crystal & functional & density [g/cm³] \\
\hline
amorphous As17Se48S35 & an ML model of a learned potential & 3.4 \\
amorphous Sb–Te (39 at.% Sb and 61 at.% Te) & an ML model of a learned potential & 6.0 \\
amorphous SiMgO$_{x}$ (Si:Mg = 82:18) & an ML model of a learned potential & 2.3 \\
amorphous Rh56Al29Sr15 oxynitride with 30% N & an ML model of a learned potential & 4.3 \\
amorphous SiSrAlO$_{x}$ (Si:Sr:Al = 70:21:9) & an ML model of a learned potential & 2.8 \\
amorphous Si-Sr-O-N (cation ratio Si:Sr = 88:12, N/(N+O) = 0.27) & an ML model of a learned potential & 2.8 \\
amorphous Si59Al41 oxide & an ML model of a learned potential & 2.4 \\
amorphous Ge–Si–Te–S (13 at.% Ge, 5 at.% Si, 33 at.% Te and 49 at.% S) & an ML model of a learned potential & 3.6 \\
amorphous Ge–As–Te–Se (14 at.% Ge, 32 at.% As, 19 at.% Te and 35 at.% Se) & an ML model of a learned potential & 4.5 \\
amorphous Ga–As–Sb–Se (12 at.% Ga, 12 at.% As, 19 at.% Sb and 57 at.% Se) & an ML model of a learned potential & 4.9 \\
amorphous Mg54As33Al13 oxynitride with 20% N & an ML model of a learned potential & 3.4 \\
amorphous Si62Sr19Gd19 oxynitride with 38% N & an ML model of a learned potential & 3.8 \\
amorphous La-Si-Sr-O-N (cation ratio La:Si:Sr = 49:44:7, N/(N+O) = 0.35) & an ML model of a learned potential & 4.9 \\
amorphous Si84Y16 oxynitride with 9% N & an ML model of a learned potential & 2.7 \\
amorphous Si–Te–Se (21 at.% Si, 46 at.% Te and 33 at.% Se) & an ML model of a learned potential & 4.2 \\
amorphous Si–As–Sb–Te–S (10 at.% Si, 17 at.% As, 18 at.% Sb, 44 at.% Te and 11 at.% S) & an ML model of a learned potential & 4.9 \\
amorphous As16Ge25S53Sb6 & an ML model of a learned potential & 3.3 \\
amorphous Si–Sb–Se–S (21 at.% Si, 10 at.% Sb, 45 at.% Se and 24 at.% S) & an ML model of a learned potential & 3.2 \\
amorphous Y71Si29 oxide & an ML model of a learned potential & 4.5 \\
amorphous Al45Si43La12 oxide & an ML model of a learned potential & 3.0 \\
amorphous SiSrYO$_{x}$ (Si:Sr:Y = 66:20:14) & an ML model of a learned potential & 3.1 \\
amorphous As62Te38 & an ML model of a learned potential & 5.2 \\
amorphous Al–Ga–Ge–S (17 at.% Al, 8 at.% Ga, 37 at.% Ge and 38 at.% S) & an ML model of a learned potential & 3.5 \\
amorphous SrSiTiO$_{x}$ (Sr:Si:Ti = 61:35:4) & an ML model of a learned potential & 3.9 \\
amorphous Mg57Si36Ti7 oxynitride with 7% N & an ML model of a learned potential & 2.8 \\
amorphous Ge–Se–S (9 at.% Ge, 84 at.% Se and 7 at.% S) & an ML model of a learned potential & 3.9 \\
amorphous Si72Sc28 oxynitride with 40% N & an ML model of a learned potential & 3.0 \\
amorphous Si77Mg15Ti8 oxide & an ML model of a learned potential & 2.3 \\
amorphous Ga–As–Sb–S (13 at.% Ga, 45 at.% As, 11 at.% Sb and 31 at.% S) & an ML model of a learned potential & 4.3 \\
amorphous Sb–Te–Se (22 at.% Sb, 43 at.% Te and 35 at.% Se) & an ML model of a learned potential & 5.5 \\
amorphous SiYAlO$_{x}$ (Si:Y:Al = 48:45:7) & an ML model of a learned potential & 3.7 \\
amorphous Ga–Si–Te–Se (62 at.% Ga, 9 at.% Si, 8 at.% Te and 21 at.% Se) & an ML model of a learned potential & 4.7 \\